Estimated by a model fitted to DFT

We ran ML-predicted r2SCAN+rVV10 on Sn(100) deposited on Al2SiO5(001) (andalusite type) (remark: this method failed a lab check: a work of adhesion's change between two substrates) and found that its interfacial cleavage energy is 0.55 J/m².

We ran ML-predicted r2SCAN+rVV10 on a Fm-3m Mg2Ge(110)/I4/mmm Ba2PbO4(001) stack and found that its work of separation (WoS) is 1.76 J/m².

We ran ML-predicted r2SCAN+rVV10 on Fm-3m TiN(100) on P4/mmm FePt(101) and found that its work of separation (WoS) is 1.98 J/m².

We ran ML-predicted r2SCAN+rVV10 on a Pm-3m TmTl(110)/P6/mmm YCu5(10-10) stack and found that its work of separation (WoS) is 2.42 J/m².